Predictions of a model fitted to DFT for known or invented materials (not first-principles results)

ML-r²SCAN+rVV10 run on Fm-3m Li2Se(110) on Fm-3m ZrC(100) (remark: this method failed a lab check) finished: ideal work of separation = 0.7 J/m2
ML-r²SCAN+rVV10 run on ZrIr3(100) on MgAl2C2(0001) (remark: this method failed a lab check) finished: ideal work of separation = 3.0 J/m2
ML-r²SCAN+rVV10 run on P4/mmm MnPt(101) on R-3c In5Cl9(10-11) (remark: this method failed a lab check) finished: ideal work of separation = 0.8 J/m2
ML-r²SCAN+rVV10 run on Na(100) on BaSnO3(110) (remark: this method failed a lab check) finished: ideal work of separation = 1.5 J/m2
ML-r²SCAN+rVV10 run on Na(110) on Ni3Sn4(20-1) (remark: this method failed a lab check) finished: ideal work of separation = 1.2 J/m2
ML-r²SCAN+rVV10 run on HfW2(100) on MoC(11-20), lattice match 3 (remark: this method failed a lab check) finished: ideal work of separation = 5.5 J/m2
ML-r²SCAN+rVV10 run on Fdd2 Ag2O3(010) on P-4m2 InGaP2(100) [zincblende (110)] (remark: this method failed a lab check) finished: ideal work of separation = 4.4 J/m2
ML-r²SCAN+rVV10 run on CdBr2(0001) [4H polytype] on MgMoO4(110) (remark: this method failed a lab check) finished: ideal work of separation = 0.2 J/m2
ML-r²SCAN+rVV10 run on Fm-3m TiN(100) on P63mc CdSe(11-20) (remark: this method failed a lab check) finished: ideal work of separation = 0.6 J/m2
ML-r²SCAN+rVV10 run on Mg(0001) on Ti2AlC(0001), lattice match 2 (remark: this method failed a lab check) finished: ideal work of separation = 2.7 J/m2
ML-r²SCAN+rVV10 run on Ge(111) on AlAsO4(01-12) (remark: this method failed a lab check) finished: ideal work of separation = 1.3 J/m2
ML-r²SCAN+rVV10 run on Dy2O2Te(101) on BaMoO4(001) (remark: this method failed a lab check) finished: ideal work of separation = 0.9 J/m2
ML-r²SCAN+rVV10 run on I-43m Ca4Al6O13(100) on I41/a BaMoO4(001) (remark: this method failed a lab check) finished: ideal work of separation = 1.0 J/m2
ML-r²SCAN+rVV10 run on Ba2NF(10-14) on Ag3Sn(100) (remark: this method failed a lab check) finished: ideal work of separation = 1.0 J/m2
ML-r²SCAN+rVV10 run on HfGeTe4(010) on CuInS2(103) (remark: this method failed a lab check) finished: ideal work of separation = 0.3 J/m2
ML-r²SCAN+rVV10 run on P3121 Te(10-10) on Pmn21 Cu2HgSiSe4(010) (remark: this method failed a lab check) finished: ideal work of separation = 0.3 J/m2